Rough figures, taken from calculations and perturbed at random.

In the case of S for Si in plane 1 (site 1, with 1 Ge and 3 Si as neighbours) at a contact of amorphous Ti0.50(Si,Ge)0.50 on Si0.5Ge0.5, wide sample 6, the ΦBn shift from approximate HSE06 + SOC is about -0.47 eV.
For reference, the approximate r²SCAN (VASP, unrelaxed, cells: 4, spin orbit: False) ΦBn shift for Sb substituting for Si in plane 4 (site 3, 4 Si neighbors) at the a-Ni0.50Si0.50/Si interface, sample 4 is about -1.1 eV.
Estimated ΦBn shift for In for Si in plane 3 (site 4, with 4 Si as neighbours) at a contact of amorphous Ti0.50Si0.50 on Si, sample 14 (approximate r²SCAN (VASP, relaxed)): about 0.19 eV.
The entry for Al for Ge in the film (site 6, with 7 Ti and 2 Si as neighbours) at a contact of amorphous Ti0.62(Si,Ge)0.38 on Si0.5Ge0.5, sample 4 records the approximate HSE06 (VASP, unrelaxed, k points: 2) ΦBn shift as -0.06 eV.
Here the ΦBn shift for an amorphous Ti0.50Si0.50 contact on Si (sample 4) with Sn at void site 2 of the film, next to 1 Ti and 6 Si atoms is given by approximate r²SCAN (VASP, relaxed, spin orbit: False) as 0.18 eV.
The approximate r²SCAN (VASP, relaxed, k points: 4) value of the ΦBn shift for C for Si in plane 1 (site 3, with 2 Ti and 3 Si as neighbours) at a contact of amorphous Ti0.50Si0.50 on Si, sample 4 is about 0.0 eV.
Turning to Sn for Ge in plane 2 (site 4, with 2 Ge and 2 Si as neighbours) at a contact of amorphous Ni0.50(Si,Ge)0.50 on Si0.5Ge0.5, sample 2, the approximate r²SCAN (VASP, unrelaxed, k points: 4, spin orbit: False) ΦBn shift amounts to about 0.0 eV.
For B_i in the a-Ti0.33(Si,Ge)0.67 layer of a contact to Si0.5Ge0.5 (site 2, coordination shell of 1 Ti, sample #4), the ΦBn shift expected from approximate HSE06 (VASP, unrelaxed) is 0.16 eV.
For the indium impurity occupying germanium site 3 in plane 3, surrounded by 2 Ge and 2 Si, at an amorphous Ti0.50(Si,Ge)0.50 contact on Si0.5Ge0.5 (sample 10), the ΦBn shift at the approximate r²SCAN (VASP, unrelaxed, spin orbit: False) level of theory is about 0.33 eV.
This section concerns Sb_Si in the film at the a-Ti0.50Si0.50/Si interface (wide sample 9, site 1, coordination: 2 Ti, 2 Si), whose ΦBn shift in approximate HSE06 + SOC is about -0.1 eV.
Turning to Sb substituting for Si in plane 4 (site 1, 4 Si neighbors) at the a-Pt0.50Si0.50/Si interface, sample 1, the approximate r²SCAN (VASP, relaxed) ΦBn shift amounts to -1.03 eV.
